Task: estimate the ML-r2SCAN result for ordered In₀.₅Al₀.₅N (010) (Pmc2₁) (from the bulk band edges).
Answer: ionization energy 5.46 eV

Q: What does ML-r2SCAN give for GaTa₂C₃ (103) (Immm)?
A: The surface energy is 1.26 J/m².

Task: estimate the ML-r²SCAN+rVV10 result for amorphous Ge37As42Se21 (remark: a learned potential made the glass).
Answer: formation energy 0.02 eV/atom

Q: What does ML-r2SCAN give for Ca₂RhZn₆ (R3̄m)?
A: The predicted band gap is 0.00 eV.